Estimated by a model fitted to DFT

Within estimated r²SCAN+rVV10, the tetragonal strontium molybdate (001)/tetragonal copper zinc germanium sulfide (001) interface is found to have a work of interfacial separation of 0.6 J m-2.

Within estimated r²SCAN+rVV10, the rhombohedral nickel(II) sulfide (11-20)/tetragonal copper aluminum diselenide (110) interface (remark: this method failed a lab check: work of separation) is found to have a work of interfacial separation of 1 J m-2.

Within estimated r²SCAN+rVV10, the tetragonal zirconium silicon sulfide (001)/rhombohedral PdCoO2 (0001) interface is found to have a work of interfacial separation of 2.9 J m-2.

Within estimated r²SCAN+rVV10, the cubic V3Sn (111)/hexagonal AuSn (0001) interface is found to have a work of interfacial separation of 3.1 J m-2.

Within estimated r²SCAN+rVV10, the tetragonal Ti5Te4 (110)/hexagonal technetium (0001) interface is found to have a work of interfacial separation of 2.4 J m-2.

the fcc gold (111)/orthorhombic iridium monosilicide (011) interface was studied in estimated r²SCAN+rVV10, where its work of interfacial separation equals 2.5 J m-2.

the kagome CoSn (0001)/orthorhombic RuGa2 (001) interface was studied in estimated r²SCAN+rVV10 (remark: this method failed a lab check: work of separation), where its work of interfacial separation equals 4 J m-2.

the trigonal germanium dioxide (10-10)/hexagonal potassium phosphide (0001) interface was studied in estimated r²SCAN+rVV10, where its work of interfacial separation equals 1.5 J m-2.